Within ML-r2SCAN meta-GGA, Rh6W5Al in Immm is found to have an elastic constant (C13) of 205 GPa.

Co₂CuNi₇MoRh₃ in F4̄3m was studied in ML-r2SCAN meta-GGA, where its resistivity times mean free path equals 14.3 ×10⁻¹⁶ Ω m².

wakefieldite (YVO₄) (at 300 K) was studied in ML-r2SCAN meta-GGA, where its lattice thermal conductivity in 100 nm grains equals 6.6 W/(m K).

Within ML-r2SCAN+rVV10 and r2SCAN, BiGaO₃ in P3̄ is found to have a hole polaron mass of 4.0 m_e.